Surrogate-model predictions

When Re on Hf's site next to a vacancy of Hf in monoclinic HfO2 (P21/c) is calculated with ML-predicted HSE06 (remark: shallow levels aren't counted), the charge transition level (-3/-4) below the conduction band minimum is 0.98 eV.